Machine-learning estimates for known or invented materials (not first-principles results).

Calculations on the full-Heusler Co2FeGa (111)/spinel ZnRh2O4 (110) interface with ML-r2SCAN+rVV10 with HSE06 band edges (remark: this method failed a lab check) yield an electron injection barrier of 1.47 eV. Calculations on P4/mmm FeNi(100) on Pm-3m CaHfO3(110) with ML-r2SCAN+rVV10 with HSE06 band edges (remark: this method failed a lab check) yield an electron injection barrier of 1.70 eV. With ML-r2SCAN+rVV10 with HSE06 band edges, we obtain for the body-centered cubic Ta (110)/tetragonal Cu2ZnSiTe4 (001) interface (remark: this method failed a lab check) an electron injection barrier of 0.62 eV. With ML-r2SCAN+rVV10 with HSE06 band edges, we obtain for the body-centered cubic Ta (100)/cubic La2O3 (110) interface (remark: this method failed a lab check) an electron injection barrier of 0.77 eV. Calculations on Fm-3m Pt(111) on I-42m Cu2HgSiTe4(001) with ML-r2SCAN+rVV10 with HSE06 band edges (remark: this method failed a lab check) yield an electron injection barrier of 0.30 eV. Calculations on the CaF2-type NiSi2 (110)/ferroelectric orthorhombic HfO2 (210) interface with ML-r2SCAN+rVV10 with HSE06 band edges (remark: this method failed a lab check) yield an electron injection barrier of 2.05 eV. Calculations on the cubic AuZn (111)/monoclinic La2SiO5 (10-1) interface with ML-r2SCAN+rVV10 with HSE06 band edges (remark: this method failed a lab check) yield an electron injection barrier of 2.61 eV. With ML-r2SCAN+rVV10 with HSE06 band edges, we obtain for the body-centered cubic Ta (110)/tetragonal InGaP2 (100) [zincblende (110)] interface (remark: this method failed a lab check) an electron injection barrier of 0.65 eV. Calculations on the fcc Cu (111)/monoclinic Cu2GeS3 (010) interface, lattice match 2 with ML-r2SCAN+rVV10 with HSE06 band edges (remark: this method failed a lab check) yield an electron injection barrier of 0.41 eV. Calculations on the face-centered cubic Pb (111)/trigonal MgAl2C2 (0001) interface with ML-r2SCAN+rVV10 with HSE06 band edges (remark: this method failed a lab check) yield an electron injection barrier of 1.65 eV. With ML-r2SCAN+rVV10 with HSE06 band edges, we obtain for the orthorhombic Pd3Te2 (010)/monoclinic ZrO2 (11-1) interface (remark: this method failed a lab check) an electron injection barrier of 1.88 eV. With ML-r2SCAN+rVV10 with HSE06 band edges, we obtain for the hexagonal Hf5Si3 (0001)/triclinic In4Sn3O12 (001) interface (remark: this method failed a lab check) an electron injection barrier of -0.71 eV. With ML-r2SCAN+rVV10 with HSE06 band edges, we obtain for the tetragonal YSi2 (001)/orthorhombic perovskite BaTiO3 (010) interface (remark: this method failed a lab check) an electron injection barrier of 0.14 eV. With ML-r2SCAN+rVV10 with HSE06 band edges, we obtain for the orthorhombic Nb3B4 (001)/rhombohedral B6P (10-11) interface (remark: this method failed a lab check) an electron injection barrier of 1.53 eV. Calculations on P63/mmc Ti3SiC2(10-12) on Pbcn Rh2O3(001) with ML-r2SCAN+rVV10 with HSE06 band edges (remark: this method failed a lab check) yield an electron injection barrier of 1.03 eV. With ML-r2SCAN+rVV10 with HSE06 band edges, we obtain for the tetragonal TaRu (101)/BiNbS4 (010) [Pbcn] interface (remark: this method failed a lab check) an electron injection barrier of 0.12 eV. With ML-r2SCAN+rVV10 with HSE06 band edges, we obtain for the tetragonal NbAs (001)/tetragonal ZnP2 (001) interface (remark: this method failed a lab check) an electron injection barrier of 0.91 eV. Calculations on P6422 TaSi2(0001) on Fm-3m HgF2(111) with ML-r2SCAN+rVV10 with HSE06 band edges (remark: this method failed a lab check) yield an electron injection barrier of -0.16 eV. Calculations on the B1 HoAs (100)/B1 CdO (100) interface with ML-r2SCAN+rVV10 with HSE06 band edges (remark: this method failed a lab check; 4f levels left out) yield an electron injection barrier of -0.93 eV. With ML-r2SCAN+rVV10 with HSE06 band edges, we obtain for the fcc Ni (100)/cubic Li2Te (110) interface (remark: this method failed a lab check) an electron injection barrier of 0.85 eV. With ML-r2SCAN+rVV10 with HSE06 band edges, we obtain for the cubic TiN (100)/cubic CdTe (110) interface (remark: this method failed a lab check) an electron injection barrier of 0.19 eV. With ML-r2SCAN+rVV10 with HSE06 band edges, we obtain for the bcc Cr (110)/trigonal SnS2 (0001) interface (remark: this method failed a lab check) an electron injection barrier of 0.78 eV. With ML-r2SCAN+rVV10 with HSE06 band edges, we obtain for the tetragonal ZrS (001)/cubic RbI (100) interface (remark: this method failed a lab check) an electron injection barrier of 1.48 eV. Calculations on P-3m1 PtTe2(0001) on P63/m Si3N4(10-10) with ML-r2SCAN+rVV10 with HSE06 band edges (remark: this method failed a lab check) yield an electron injection barrier of 4.10 eV.